Estimated by a model fitted to DFT

Calculations on I4/mmm WSi2(101) on I4/mmm In(001) with surrogate r2SCAN+rVV10 yield a work per unit area to separate the interface into two free surfaces of 1.73 J/m2.
With surrogate r2SCAN+rVV10, we obtain for the palladium silicide (11$\bar{2}$1)–palladium(111) interface (remark: this method has passed no lab check, and failed one on pairs that react) a reversible work per unit area to separate the interface into two free surfaces of 3.85 J/m2.
With surrogate r2SCAN+rVV10, we obtain for the vanadium nitride (001)–zirconium(0001) interface (remark: this method has passed no lab check, and failed one on pairs that react) a reversible work per unit area to separate the interface into two free surfaces of 3.56 J/m2.
Calculations on fcc thorium(100) on a monoclinic lanthanum niobate (010) substrate with surrogate r2SCAN+rVV10 (remark: this method failed a lab check: work of separation) yield a work per unit area to separate the interface into two free surfaces of 1.28 J/m2.
Calculations on cubic LaPb$_3$(100) on a cubic TiW(110) [bcc (110)] substrate with surrogate r2SCAN+rVV10 yield a work per unit area to separate the interface into two free surfaces of 2.36 J/m2.
With surrogate r2SCAN+rVV10, we obtain for cubic ScPt$_3$(100) on a tetragonal BST50(110) [perovskite (100)] substrate (remark: this method failed a lab check: work of separation) a work per unit area to separate the interface into two free surfaces of 2.66 J/m2.
With surrogate r2SCAN+rVV10, we obtain for P42/nmc Nb4O5(101) on P-1 Bi4O7(010) (remark: this method failed a lab check: work of separation) a work per unit area to separate the interface into two free surfaces of 3.37 J/m2.
With surrogate r2SCAN+rVV10, we obtain for the dimolybdenum carbide (111)–palladium(001) interface (remark: this method has passed no lab check, and failed one on pairs that react) a reversible work per unit area to separate the interface into two free surfaces of 4 J/m2.